Estimated by a model fitted to DFT

When a monoclinic CuAl(10-1)/tetragonal BaTiO<sub>3</sub>(100) junction is calculated with estimated r2SCAN+rVV10 (remark: this method failed a lab check: work of separation), the work of separation per unit area is 1.8 J m⁻².
When Pm-3m Ni3Si(111) on Pm-3m PrCd(111) is calculated with estimated r2SCAN+rVV10, the work of separation per unit area is 2.7 J m⁻².
When a cubic LaPt<sub>2</sub>(110)/trigonal Si<sub>3</sub>N<sub>4</sub>(10-10) junction is calculated with estimated r2SCAN+rVV10 (remark: this method failed a lab check: work of separation), the work of separation per unit area is 3.3 J m⁻².
We ran estimated r2SCAN+rVV10 on a cubic CaS(100)/cubic UO<sub>3</sub>(100) junction and found that its work of separation per unit area is 0.6 J m⁻².
We ran estimated r2SCAN+rVV10 on Cmcm InVO4(001) on I-42d CuPN2(110) and found that its work of separation per unit area is 2.2 J m⁻².
When CoAl(110) deposited on ThO<sub>2</sub>(110) is calculated with estimated r2SCAN+rVV10 (remark: this method failed a lab check: a work of adhesion's change between two substrates), the interface separation energy is 1 J m⁻².
When Fm-3m Ag(110) on C2/c Nb2O5(001) is calculated with estimated r2SCAN+rVV10 (remark: this method failed a lab check: work of separation), the work of separation per unit area is 0.6 J m⁻².
When Immm V3B4(001) on Fm-3m RbF(100) is calculated with estimated r2SCAN+rVV10 (remark: this method failed a lab check: work of separation), the work of separation per unit area is 0.5 J m⁻².